At the ML-r2SCAN level, RhMg4(01-12) (space group P3121, No. 152) shows a work function of 3.67 eV.
According to ML-r2SCAN+rVV10, Ca2Pt3(116) (space group I4/mmm, No. 139) has a work function of 3.35 eV.
At the ML-r2SCAN level, Al2Y4NiGe4(001) (space group C2/m, No. 12) shows a work function of 3.63 eV.
According to ML-r2SCAN, Sc12Mo4P13N5(01-12) (space group P-3m1, No. 164) has a work function of 4.05 eV.
At the ML-PBEsol level, Bi3Si(111) (space group Pm-3m, No. 221) shows a work function of 4.13 eV.
According to ML-r2SCAN, the (100) surface of TiTaH (space group Pmma) has a work function of 4.35 eV.
According to ML-r2SCAN, Mo2Pd(001) (space group Cmcm, No. 63) has a work function of 4.67 eV.
According to ML-r2SCAN, WSnAs(001) (space group C2/m, No. 12) has a work function of 4.73 eV.
According to ML-r2SCAN+rVV10, the (221) surface of YIn2Al (space group P4/mmm) has a work function of 3.88 eV.
According to ML-r2SCAN, Mg3RuPt8(010) (space group Pnma, No. 62) has a work function of 4.73 eV.
According to ML-r2SCAN, the (110) surface of Ba4Os6O18Cl (space group I23) has a work function of 4.17 eV.
At the ML-r2SCAN+rVV10 level, ScI(100) (space group Fm-3m, No. 225) shows a work function of 3.28 eV.